ML-r2SCAN and r2SCAN+rVV10 gives ordered Ga2Si0.75Ge0.25S (space group I-42d, No. 122) a static εr of 14.